CaAu2GeSe4 (I222) by ML-hybrid DFT (HSE06) -> reflectance below the gap 0.20